bilayer GaTe
functional: ML-r2SCAN+rVV10
remark: this method failed a lab check
interlayer separation energy: 0.232 J/m2

bilayer TiOCl
functional: ML-r2SCAN+rVV10
remark: this method failed a lab check
interlayer separation energy: 0.223 J/m2

bilayer ZrI
functional: ML-r2SCAN+rVV10
remark: this method failed a lab check
interlayer separation energy: 0.292 J/m2

bilayer Mg2In2S5
functional: ML-r2SCAN+rVV10
remark: this method failed a lab check
interlayer separation energy: 0.325 J/m2

bilayer Lu2BiS2
functional: ML-r2SCAN+rVV10
remark: this method failed a lab check
interlayer separation energy: 0.359 J/m2

bilayer NbRuS4
functional: ML-r2SCAN+rVV10
remark: this method failed a lab check
interlayer separation energy: 0.373 J/m2

bilayer ZrTaTe4
functional: ML-r2SCAN+rVV10
remark: this method failed a lab check
interlayer separation energy: 0.358 J/m2

bilayer YO3
functional: ML-r2SCAN+rVV10
remark: this method failed a lab check
interlayer separation energy: 0.422 J/m2

bilayer Mn3S4
functional: ML-r2SCAN+rVV10
remark: this method failed a lab check
interlayer separation energy: 0.434 J/m2

bilayer Nb2S
functional: ML-r2SCAN+rVV10
remark: this method failed a lab check
interlayer separation energy: 0.554 J/m2

bilayer TlGeTe3
functional: ML-r2SCAN+rVV10
remark: this method failed a lab check
interlayer separation energy: 0.318 J/m2

bilayer Bi2Te2S
functional: ML-r2SCAN+rVV10
remark: this method failed a lab check
interlayer separation energy: 0.289 J/m2

bilayer Cu2As4S3Cl2
functional: ML-r2SCAN+rVV10
remark: this method failed a lab check
interlayer separation energy: 0.351 J/m2

bilayer VAs4Se
functional: ML-r2SCAN+rVV10
remark: this method failed a lab check
interlayer separation energy: 0.351 J/m2

bilayer ZrNI
functional: ML-r2SCAN+rVV10
remark: this method failed a lab check
interlayer separation energy: 0.261 J/m2

bilayer Mn2NiSe4
functional: ML-r2SCAN+rVV10
remark: this method failed a lab check
interlayer separation energy: 0.471 J/m2

bilayer La2GeI2
functional: ML-r2SCAN+rVV10
remark: this method failed a lab check
interlayer separation energy: 0.197 J/m2

bilayer AgTe2Br
functional: ML-r2SCAN+rVV10
remark: this method failed a lab check
interlayer separation energy: 0.343 J/m2

bilayer AuBr
functional: ML-r2SCAN+rVV10
remark: this method failed a lab check
interlayer separation energy: 0.255 J/m2

bilayer CuCl2
functional: ML-r2SCAN+rVV10
remark: this method failed a lab check
interlayer separation energy: 0.211 J/m2

bilayer Li2WS4
functional: ML-r2SCAN+rVV10
remark: this method failed a lab check
interlayer separation energy: 0.179 J/m2

bilayer MoC2N2S2
functional: ML-r2SCAN+rVV10
remark: this method failed a lab check
interlayer separation energy: 0.237 J/m2

bilayer YCl3
functional: ML-r2SCAN+rVV10
remark: this method failed a lab check
interlayer separation energy: 0.149 J/m2